Estimates, from a fitted model

For each compound: ML-estimated band gap [eV]; ML-estimated heat conductivity [W/(m K)]; ML-estimated high-frequency relative permittivity; ML-estimated Debye temperature θ_D [K]
LaZnCd3SiP5, 1.28 1.6 10.8 294
ReSeO, 1.02 12 13.8 341
Ni6Sb3MoF9, 2.05 4.1 4.49 304
ZrSnS4 (I41/acd), 1.66 2.2 7.0 255
K2ZnSnO4, 3.50 3.1 3.03 335
Fe2.55Zn0.45S4, 0.53 4.2 12.0 384
Rb2ZnHg6S8, 1.71 0.53 5.9 163
Al0.95Ga0.05As, 2.24 30 8.3 386